Estimated by a model fitted to DFT

At the ML-r2SCAN+rVV10 level, Ta2C (0001) with a NiSi (001) overlayer shows an ideal work of separation of 4.48 J/m².